Surrogate-model predictions

{"compound": "HfZrO4", "space_group": "Pc", "system": "In on Hf's site next to Mn on Zr's site, an ordered alloy", "method": "surrogate HSE", "remark": "shallow levels aren't counted", "charge-state transition level (2-/1-) referenced to the VBM [eV]": 2.14}